Surrogate-model predictions

ML-estimated DFT-HSE06 predicts that a complex of an In substitutional on Be and the H interstitial in wurtzite beryllia (remark: shallow levels aren't counted) has a transition level ε(-2/0) measured down from the CBM of 1.28 eV.